1. Ge (100) with a TiRh3 overlayer: ML-r2SCAN interface energy 0.19 J/m²
2. Ba3O21Sn4Ta4 (Cmcm): ML-r2SCAN estimated band gap 3.44 eV
3. crystalline Zr3WN4 on amorphous Al2O3 with 4.5 O/nm² between them: ML-r2SCAN (remark: a learned potential made the glass) unrelaxed work of separation 4.43 J/m²
4. KMnO9P3 (P2_1/c): ML-r2SCAN+U hole mass 25.8 m_e
5. Hf0.84Ta0.1Si0.06O2.05 glass: ML-r2SCAN+rVV10 (remark: a learned potential made the glass) Young's modulus 140 GPa
6. (101)-oriented Nb2Si3V3 surface (Ibam): ML-r2SCAN work function 4.09 eV
7. Tl (0001) in contact with ZnO (11−20) (wurtzite type): ML-r2SCAN+rVV10 with HSE06 band edges electron barrier -0.07 eV
8. Sr16Zn7BeSe16S8 (Pm): ML-r2SCANh formation energy -1.91 eV/atom